the Sr-ended SrMoO3 (001)/Ir (001) interface was studied in ML-r2SCAN+rVV10 (remark: this method failed a lab check), where its separation work equals 2.0 J m⁻².

Within ML-r2SCAN, the MgTi4Cu3Bi4O20 (160) surface [Amm2] is found to have a surface energy of 0.9 J m⁻².

amorphous Co70Al25Ta5 was studied in ML-r2SCAN (remark: a learned potential made the glass), where its formation energy relative to the pure elements equals -0.1 eV per atom.

Within ML-r2SCAN, defect chalcopyrite ZnAl2Te4 is found to have a mean κ_lat at 300 K with no phonon–isotope scattering (r2SCAN phonon BTE) of 6 W/m·K.

Within ML-r2SCAN, Ti4MgB4 [P4_12_12] is found to have a G-modulus of 132 GPa.

The (110) surface of Ba2PdS3 [Immm] (from the bulk band edges) was studied in ML-HSE06, where its E_vac − E_VBM equals 4.9 eV.

A neutral missing Co atom (v_{Co}) in ZrCo2Si2 [I4/mmm] (in the cobalt-rich limit) was studied in ML-r2SCAN, where its energy of formation equals 1.6 eV.

CsZnGaF6 [Imma] was studied in ML-r2SCAN, where its electron effective mass equals 0.5 m₀.

Hf6Be2V9Ru [R-3m] was studied in ML-r2SCAN, where its predicted E_g equals 0.0 eV.

Within ML-PBEsol, Ba3Ni2Cu2 [R-3m] is found to have a resistivity ρ at 300 K of 33 uOhm cm.

Within ML-r2SCAN, Sc8PdBi2 [Immm] is found to have a G-modulus of 34 GPa.

Within ML-PBEsol, CaZrMn8Mo2 [F-43m] is found to have a G-modulus of 69 GPa.

antiperovskite K3OI (110) on a tetragonal CuInSe2 (110) substrate was studied in ML-r2SCAN+rVV10 with HSE06 band edges, where its valence-band offset (film minus the substrate) equals 0.5 eV.

Within ML-HSE06, NiPtF6 [R-3] is found to have a predicted E_g of 4.2 eV.

the In0.5Al0.125Ga0.375As/GaAsSb (93.75% Sb) heterojunction on a (001) GaSb substrate was studied in ML-HSE06+SOC (remark: this method failed a lab check), where its conduction-band offset (second layer minus the first layer) equals 0.6 eV.

Ba2SrAg2S4 [C2/m] was studied in ML-r2SCAN+rVV10 (remark: without LO-TO splitting), where its ω_max(Γ) equals 267 cm⁻¹.